Approximate values from a learned model (not calculations).

## monoclinic Y4RhTeSe2 in P2/m, no. 10
ML-r²SCAN results
plasma frequency: 2.70 eV

## Ce2MgPt2 in P4/mbm
ML-r²SCAN results
plasma frequency: 2.60 eV

## orthorhombic BaMgAl3 in Cmcm, no. 63
ML-r²SCAN results
plasma frequency: 3.59 eV

## tetragonal ZrHf3Ge2 in I4mm, no. 107
ML-r²SCAN results
plasma frequency: 3.81 eV

## tetragonal Mg3AgZn2 in P4/mmm, no. 123
ML-r²SCAN results
plasma frequency: 7.93 eV

## tetragonal Ca2Pd4In3Al in P-4m2, no. 115
ML-r²SCAN results
plasma frequency: 4.98 eV

## cubic CuRuSe4 in Pm-3, no. 200
ML-r²SCAN results
plasma frequency: 2.68 eV

## tetragonal Ba2TeGa4Al3 in I4/mmm, no. 139
ML-r²SCAN results
plasma frequency: 4.11 eV

## orthorhombic Y5AgZn6 in Immm, no. 71
ML-r²SCAN results
plasma frequency: 3.22 eV

## tetragonal Ni6SnAl in P4/mmm, no. 123
ML-r²SCAN results
plasma frequency: 2.79 eV

## tetragonal Ag12ZnSi3 in P4/mmm, no. 123
ML-r²SCAN results
plasma frequency: 6.59 eV

## Sc3ReSi3 in Pnma
ML-r²SCAN results
plasma frequency: 1.64 eV

## orthorhombic Ti3Rh4Sn in Pmma, no. 51
ML-r²SCAN results
plasma frequency: 2.80 eV

## Zr2Fe2Al in Immm
ML-r²SCAN results
plasma frequency: 3.02 eV

## tetragonal Sc2MoRh5B2 in P4/mbm, no. 127
ML-r²SCAN results
plasma frequency: 3.38 eV

## monoclinic TlTi5Se8 in C2/m, no. 12
ML-r²SCAN results
plasma frequency: 1.26 eV

## rhombohedral Ti3NbS8 in R-3m, no. 166
ML-r²SCAN+rVV10 results
plasma frequency: 2.55 eV

## tetragonal MgTa2Pd9 in P4/mmm, no. 123
ML-r²SCAN results
plasma frequency: 2.17 eV

## monoclinic Ca3As4Sn4 in C2/m, no. 12
ML-r²SCAN results
plasma frequency: 1.99 eV

## rhombohedral Sr2ScPt4Mg3 in R-3m, no. 166
ML-r²SCAN results
plasma frequency: 3.70 eV

## rhombohedral Cs6OBr3 in R-3c, no. 167
ML-r²SCAN+rVV10 results
plasma frequency: 0.55 eV

## orthorhombic Sc6Al4Ge3Se6 in Immm, no. 71
ML-r²SCAN+rVV10, from the Fermi surface results
mean plasma frequency: 2.80 eV

## hexagonal Sr9Ac3Ir4Se4N4 in P6/mmm, no. 191
ML-r²SCAN+rVV10 results
plasma frequency: 2.00 eV

## monoclinic Ni3PtTe8 in C2/m, no. 12
ML-r²SCAN results
plasma frequency: 4.08 eV

## orthorhombic Nb3AuC4 in Immm, no. 71
ML-r²SCAN results
plasma frequency: 4.29 eV

## tetragonal MgPd4 in I4/m, no. 87
ML-r²SCAN results
plasma frequency: 3.51 eV

## rhombohedral Y2Co15Ga2 in R-3m, no. 166
ML-r²SCAN results
plasma frequency: 3.41 eV

## tetragonal Sc3Pd4Al in I4/mmm, no. 139
ML-r²SCAN results
plasma frequency: 5.12 eV

## tetragonal CaY2Ni4Al3 in P-4m2, no. 115
ML-r²SCAN results
plasma frequency: 3.83 eV

## tetragonal SrYAl in P4/nmm, no. 129
ML-r²SCAN results
plasma frequency: 1.15 eV

## orthorhombic Ba2Si2Bi in Cmmm, no. 65
ML-r²SCAN+rVV10 results
plasma frequency: 3.05 eV

## orthorhombic Hf2C in Pnnm, no. 58
ML-r²SCAN results
plasma energy in r2SCAN: 3.79 eV